La3S2H (P2/m) by ML-r2SCAN meta-GGA -> predicted band gap 0.00 eV
interface of Hg0.5Zn0.5S0.4375Te0.5625 with ZnTe (substrate: ZnTe(001)) by ML-HSE06 + spin-orbit coupling (remark: this method failed a lab check) -> hole barrier from the first layer into the second -0.08 eV